Estimates, from a fitted model

props['Na₂Mg₂(SeO₄)₃']['ML-estimated refractive index'] = '1.59'